Q: What does ML-r2SCAN+rVV10 give for amorphous (SnO2)0.693(Lu2O3)0.176(La2O3)0.131 (remark: a learned potential made the glass)?
A: The density is 7.19 g/cm³.

Q: What does ML-r2SCAN+rVV10 give for a-In$_{0.4}$Ta$_{0.32}$Ti$_{0.28}$O$_{1.96}$ (remark: a learned potential made the glass)?
A: The density is 6.60 g/cm³.

Task: estimate the ML-r2SCAN+rVV10 result for amorphous Sc83P17 oxide (remark: a learned potential made the glass).
Answer: density 3.62 g/cm³

Task: estimate the ML-r2SCAN+rVV10 result for amorphous Si41P29Al21Ca9 oxide (remark: a learned potential made the glass).
Answer: density 2.44 g/cm³

Task: estimate the ML-r2SCAN+rVV10 result for a-Nb$_{0.8}$Si$_{0.2}$O$_{2.4}$ (remark: a learned potential made the glass).
Answer: density 3.74 g/cm³

Task: estimate the ML-r2SCAN+rVV10 result for amorphous silicon barium tantalum oxynitride (Ba/(Si+Ba+Ta) = 0.4, Ta/(Si+Ba+Ta) = 0.07, N/(N+O) = 0.22) (remark: a learned potential made the glass).
Answer: density 4.44 g/cm³

Q: What does ML-r2SCAN+rVV10 give for a-Se$_{0.38}$Ge$_{0.3}$Te$_{0.19}$P$_{0.13}$ (remark: a learned potential made the glass)?
A: The density is 4.50 g/cm³.

Task: estimate the ML-r2SCAN+rVV10 result for amorphous Ge27Sn8Se65 (remark: a learned potential made the glass).
Answer: density 4.40 g/cm³

Task: estimate the ML-r2SCAN+rVV10 result for a-Ti$_{0.57}$P$_{0.43}$O$_{2.21}$ (remark: a learned potential made the glass).
Answer: density 3.17 g/cm³

Task: estimate the ML-r2SCAN+rVV10 result for a-Se$_{0.75}$Sb$_{0.16}$Ga$_{0.09}$ (remark: a learned potential made the glass).
Answer: density 4.77 g/cm³

Task: estimate the ML-r2SCAN+rVV10 result for amorphous Ta47Ga34S19 oxide (remark: a learned potential made the glass).
Answer: density 5.66 g/cm³

Task: estimate the ML-r2SCAN+rVV10 result for amorphous Al56Si40Ca4 oxynitride with 49% N (remark: a learned potential made the glass).
Answer: density 3.00 g/cm³

Q: What does ML-r2SCAN+rVV10 give for amorphous Sr53Lu47 oxide (remark: a learned potential made the glass)?
A: The density is 6.53 g/cm³.

Task: estimate the ML-r2SCAN+rVV10 result for a-Al$_{0.72}$Mg$_{0.2}$Ti$_{0.08}$O$_{1.44}$ (remark: a learned potential made the glass).
Answer: density 3.15 g/cm³

Q: What does ML-r2SCAN+rVV10 give for a-Si$_{0.67}$Hf$_{0.24}$Na$_{0.09}$O$_{1.86}$ (remark: a learned potential made the glass)?
A: The density is 3.78 g/cm³.

Task: estimate the ML-r2SCAN+rVV10 result for amorphous Ge15Ag28S57 (remark: a learned potential made the glass).
Answer: density 4.61 g/cm³

Task: estimate the ML-r2SCAN+rVV10 result for a-Zn$_{0.67}$Hf$_{0.33}$O$_{1.33}$ (remark: a learned potential made the glass).
Answer: density 7.18 g/cm³

Q: What does ML-r²SCAN give for Co$_{0.79}$Ta$_{0.16}$Sc$_{0.05}$ metallic glass (remark: a learned potential made the glass)?
A: The density is 10.40 g/cm³.

Task: estimate the ML-r2SCAN+rVV10 result for amorphous hafnium silicon oxynitride (Si/(Hf+Si) = 0.47, N/(N+O) = 0.79) (remark: a learned potential made the glass).
Answer: density 7.14 g/cm³

Task: estimate the ML-r2SCAN+rVV10 result for a-Al$_{0.76}$Ta$_{0.17}$Zr$_{0.07}$O$_{1.7}$ (remark: a learned potential made the glass).
Answer: density 4.59 g/cm³

Q: What does ML-r2SCAN+rVV10 give for a-Te$_{0.53}$S$_{0.35}$Sb$_{0.12}$ (remark: a learned potential made the glass)?
A: The density is 4.87 g/cm³.

Q: What does ML-r2SCAN+rVV10 give for amorphous In58Mg42 oxide (remark: a learned potential made the glass)?
A: The density is 5.61 g/cm³.

Task: estimate the ML-r2SCAN+rVV10 result for a-In$_{0.63}$Al$_{0.32}$Sn$_{0.05}$O$_{1.53}$ (remark: a learned potential made the glass).
Answer: density 5.85 g/cm³

Q: What does ML-r2SCAN+rVV10 give for a-La$_{0.66}$Al$_{0.22}$Y$_{0.12}$O$_{x}$ (remark: a learned potential made the glass)?
A: The density is 5.61 g/cm³.